Calculated results with some random noise added

{"formula": "monoclinic HfO2", "case": "nearest-neighbor pair of Ta replacing a Hf atom and substitutional Ca on the Hf sublattice", "xc": "approximate HSE06", "remark": "the host may rearrange around Ca_Hf–Ta_Hf(+1)", "+1/-1 level relative to the VBM [eV]": 1.11}
{"formula": "Ga2O3", "sg": "C2/m", "case": "Be migration by the vacancy mechanism, β-phase, on Ga's site, paired with a vacancy of Ga, charge -4", "xc": "approximate r2SCAN", "remark": "The guest and the vacancy have formal charges of one sign, so they may repel, and be kept together only by the definition", "kinetic barrier to long-range diffusion (along [0 0 1]) [eV]": 2.2}
{"formula": "m-ZrO2", "case": "complex of N replacing an O atom and Ti at a Zr site", "xc": "approximate HSE06", "remark": "N_O–Ti_Zr(+5) may not be converged", "binding energy (positive if they attract) (N_O(+5) + Ti_Zr(0) → N_O–Ti_Zr(+5)) [eV]": 1.39}
{"formula": "wurtzite GaN", "sg": "P63mc", "case": "Si_Ga substitution beside a Ca atom occupying a Ga site", "xc": "approximate HSE06", "ε(+1/0) referenced to the valence band edge [eV]": 0.17}
{"formula": "4H-SiC", "case": "Ti_Si-N_i complex", "xc": "approximate HSE06", "remark": "Ti_Si–N_i can rearrange into a lower defect; N_i can rearrange into a lower defect", "binding energy of the -1 complex [eV]": 1.91}